Surrogate-model predictions

Q: What does ML-HSE06 give for Si occupying one B site adjacent to the In_B substitutional defect in bulk hexagonal BN?
A: The complex binding energy for total charge +1 is 0.25 eV.

Task: estimate the estimated HSE06 result for Be on In's site next to Na on In's site in c-In2O3.
Answer: complex binding energy, Be_In(-1) + Na_In(-2) → Be_In–Na_In(-3) -0.51 eV

Task: estimate the ML-predicted HSE06 result for the Cl_C-O_C pair in 4H-SiC.
Answer: stabilization energy of the pair in Cl_C(0) + O_C(0) → Cl_C–O_C(0) 1.25 eV

Q: What does estimated HSE06 give for a nearest-neighbor pair of Ti in place of one Ge atom and P substituting for Ge in alpha-quartz GeO2?
A: The reaction energy gain for P_Ge(+1) + Ti_Ge(0) → P_Ge–Ti_Ge(+1) is 0.27 eV.